At the ML-HSE06+SOC level, the junction between Ga$_{0.3125}$In$_{0.6875}$Sb and aluminum phosphide grown on InAs$_{0.25}$Sb$_{0.75}$(001) (remark: this method failed a lab check) shows a conduction band lineup (AlP measured from In$_{0.6875}$Ga$_{0.3125}$Sb) of -0.33 eV.

At the ML-r2SCAN+rVV10 level, the lanthanum tristannide (100) (Pm$\bar{3}$m)/barium stannate (110) (Pm$\bar{3}$m) interface (remark: this method failed a lab check) shows a work per unit area to separate the interface into two free surfaces of 1.82 J m-2.

At the ML-r2SCAN+rVV10 level, cadmium (0001) on top of ruthenium dioxide (100) (remark: this method failed a lab check) shows a reversible work per unit area to separate the interface into two free surfaces of 1.24 J m-2.

According to ML-r²SCAN, tetragonal La$_8$ZnSi$_7$NiPt$_7$ (P4/mmm, #123) has a predicted bandgap of 0.00 eV.

According to ML-HSE, the (011) face of orthorhombic NiSO$_4$ (nickel sulphate) (Cmcm, #63) (from the bulk band edges) has an ionization energy of 9.38 eV.

At the ML-r²SCAN level, CaYSi (P-62m) shows a bulk modulus B$_0$ of 56 GPa.

At the ML-HSE06+SOC level, the junction between indium phosphide and AlSb$_{0.375}$P$_{0.625}$ grown on GaAs(001) (remark: this method failed a lab check) shows a conduction band lineup (AlP$_{0.625}$Sb$_{0.375}$ measured from InP) of 0.18 eV.

According to ML-r²SCAN, iron-titanium-calcium glass (77 at.% Fe, 13 at.% Ti and 10 at.% Ca) (remark: a learned potential made the glass) has a density of 6.11 g/cm³.

According to ML-r2SCAN+rVV10, monoclinic Rb$_2$TeS$_4$ (C2, #5) has a predicted bandgap of 1.64 eV.

According to ML-r²SCAN, a tetragonal MnSi$_2$Ni$_4$Ag(211) slab (I4/mmm, #139) has a workfunction of 4.49 eV.

At the ML-r²SCAN level, amorphous Al48Si27Y25 oxide (remark: a learned potential made the glass) shows an energy of formation per atom of -3.25 eV atom⁻¹.

At the ML-HSE06+SOC level, the junction between GaSb$_{0.125}$As$_{0.875}$ and Al$_{0.75}$In$_{0.25}$P grown on GaAs(001) (remark: this method failed a lab check) shows a conduction band lineup (In$_{0.25}$Al$_{0.75}$P measured from GaAs$_{0.875}$Sb$_{0.125}$) of -0.05 eV.

At the ML-r²SCAN level, triclinic TlAlAs$_2$S$_5$ (P1, #1) shows a high-frequency dielectric constant ε$_∞$ (r2SCAN) of 6.31.

According to an ML model of a dielectric-dependent hybrid+SOC, KTa0.25Nb0.75O3/BaSn0.5Ti0.5O3 on LaScO3(001) (remark: this method failed a lab check) has a valence band lineup (KTa$_{0.25}$Nb$_{0.75}$O$_3$ measured from BaSn$_{0.5}$Ti$_{0.5}$O$_3$) of 0.32 eV.

At the ML-r²SCAN level, HoMoO₄Cl (C2/m) (remark: 4f levels left out) shows a predicted bandgap of 2.89 eV.

According to ML-RPBE, the (10-10) surface of Co7B3 (P63mc) has a RPBE ΔE$_{ads}$(*N) of -0.59 eV.